Neither calculated nor measured, every value below is a machine-learned model's estimate of what the named method would find. Some random noise has been added.

Q: What is the ML-estimated r2SCAN+rVV10 interfacial work of separation for the interface between TiAl(101) and rock salt-structured CaO(001) containing carbon at a dose of 1.0e15 cm^-2 (remark: this method failed a lab check: a work of adhesion's change between two substrates)? A: 1.67 J/m^2.
Note that the ML-estimated r2SCAN+rVV10 film-substrate work of separation (including relaxation, with the impurity remaining on the surface where it is more stable) for the Co(0001)/X2 oxyorthosilicate-structured Y$_2$SiO$_5$($\bar{1}$11) interface with 13.2 atoms of boron per square nanometre (remark: this method failed a lab check: a work of adhesion's change between two substrates) is 1.41 J/m^2.
In ML-estimated r2SCAN, the relaxed separation work (lower of the values for leaving the impurity on the film or on the substrate) associated with an overlayer of CoAl(110) on Ta-terminated TaN(10$\bar{1}$1) (tungsten carbide type) with carbon at 11.1 atoms per nm² at the buried interface (remark: not checked against measurements) is 3.3 J/m^2.
Next is the interface between Pd(111) and A-type sesquioxide-structured La$_2$O$_3$(0001) containing a sheet density of 7.5e14 fluorine atoms per cm² (remark: this method failed a lab check: a work of adhesion's change between two substrates), where ML-estimated r2SCAN+rVV10 puts the interfacial work of separation (both surfaces relaxed, impurity retained by the one that binds it more strongly) at about 2.5 J/m^2.
The work of separation (relaxed separated slabs minus the joined interface, per unit area, with the impurity on its preferred side) that ML-estimated r2SCAN+rVV10 assigns to a film of CuAu(101) on Si-terminated X1 oxyorthosilicate-structured La$_2$SiO$_5$(010) with an amount of boron equivalent to 0.40 ML at the interface (remark: this method failed a lab check: a work of adhesion's change between two substrates) is 1.34 J/m^2.
In the case of the Pb(001)/N-terminated antiperovskite-structured Ti$_3$AlN(001) interface after the addition of boron at an areal density of 5.2 nm^-2 (remark: not checked against measurements), the relaxed work of separation (impurity left on the energetically preferred surface) from ML-estimated r2SCAN is 0.8 J/m^2.
For the film-substrate work of separation (including relaxation, with the impurity remaining on the surface where it is more stable) for an overlayer of NiAl(110) on W5Si3-structured Mo$_5$Si$_3$(101) with 9.6e14 atoms/cm² of sulfur at the buried interface (remark: not checked against measurements), the ML-estimated r2SCAN value is about 1.2 J/m^2.
For a system consisting of NiAl(110) on CrB-structured VB(101) with titanium at 10.4 atoms per nm² where the two meet (remark: this method has passed no lab check, and failed one on pairs that react), the ML-estimated r2SCAN+rVV10 relaxed work of separation is 3.6 J/m^2.
In this work, the relaxed separation energy per unit area for TaN(001) (rock salt type) covered first with 0.19 ML of sulfur and then with Ag(111) (remark: not checked against measurements) at the ML-estimated r2SCAN level is about 0.7 J/m^2.
The separation energy per unit area (after relaxation, impurity kept on the side that minimizes the energy) that ML-estimated r2SCAN+rVV10 assigns to the Pt(001)/Li-terminated γ-LiAlO2-structured LiAlO$_2$(101) interface after the addition of 4.0e14 nitrogen atoms per square centimetre (remark: this method failed a lab check: a work of adhesion's change between two substrates) is 1.02 J/m^2.
